## Co [Fm-3m], titanium dissolved at low concentration
ML-r2SCAN meta-GGA results
solution energy relative to the elemental solute: -0.8 eV

## CdNi2As2I10 [P21212]
ML-r²SCAN+rVV10 results
predicted band gap Eg: 1.2 eV

## 4H-SiC (0001) with a Ni2Ge overlayer
ML-r2SCAN meta-GGA results
interface energy: 1.5 J/m^2

## Ni2BAsO6 [R3], Vac_O^{×}, O-rich
ML-r2SCAN meta-GGA results
defect formation enthalpy ΔHf: 3.8 eV

## SbScO4 [P2/c]
ML-r²SCANh results
remark: without LO-TO splitting
top zone-centre optical mode: 774 cm^-1

## Al6Te20Au5N4 [P-3m1]
ML-DFT (PBEsol) results
resistivity ρ at 300 K: 116 uOhm cm

## Fddd BaAu2P4(001) on P63/mcm Zr5Al3C(0001)
ML-r²SCAN+rVV10 results
remark: this method failed a lab check
work of separation per unit area: 3.2 J/m^2

## YPtSb (110) with an AlP (110) overlayer
ML-r²SCAN+rVV10 with HSE06 band edges results
band offset VBM(AlP) − VBM(YPtSb): -1.7 eV

## Ag6HgAl6O13 [P-1]
ML-HSE06+SOC results
electron effective mass: 0.6 m_0

## β-Al1.5Ga0.5O3/β-Al1.25Ga0.75O3 on β-Ga2O3(−201)
an ML model of a dielectric-dependent hybrid+SOC results
remark: this method failed a lab check
band offset CBM(β-Al1.25Ga0.75O3) − CBM(β-Al1.5Ga0.5O3): -0.2 eV

## HgAl4O7 [C2/c], at 300 K
ML-r2SCAN meta-GGA results
isotopically pure lattice thermal conductivity: 6 W/(m·K)

## junction between Al0.125Ga0.875As0.5625P0.4375 and GaAs, strained to GaAs (001)
ML-HSE06+SOC results
remark: this method failed a lab check
band offset VBM(Al0.125Ga0.875As0.5625P0.4375) − VBM(GaAs): -0.2 eV

## glassy 35.1Nb2O5–64.9HfO2 (mol%)
ML-r²SCAN with HSE06's shift results
remark: a learned potential made the glass; this method failed a lab check
predicted Tauc optical gap: 4.3 eV

## PdRe [Pm-3m]
ML-r2SCAN meta-GGA results
resistivity ρ at 300 K: 16 uOhm cm

## glassy 62.7ZnO–29.2SiO2–8.1In2O3 (mol%)
ML-r2SCAN meta-GGA results
remark: a learned potential made the glass
ε(0): 10

## Ag2GeS3 [C2/c], (110)-oriented surface
ML-r²SCAN+rVV10 results
ionization energy: 5.8 eV